Within ML-r2SCAN+D3, SiTeSeS glass (atomic ratio Si:Te:Se:S = 14:48:11:27) (remark: a learned potential made the glass) is found to have a predicted bandgap without tail states of 1.27 eV.
amorphous Ge30Sb4Si2Se54Te10 was studied in ML-r2SCAN+D3 (remark: a learned potential made the glass), where its predicted bandgap without tail states equals 1.48 eV.
GeAsSe glass (atomic ratio Ge:As:Se = 11:23:66) was studied in ML-r2SCAN+D3 (remark: a learned potential made the glass), where its predicted bandgap without tail states equals 1.77 eV.
Within ML-r²SCAN, Si–Mg–Sc–O glass (20.7 at.% Si, 12.7 at.% Mg, 5 at.% Sc and 61.6 at.% O) (remark: a learned potential made the glass) is found to have a predicted electronic gap counting tail states of 4.35 eV.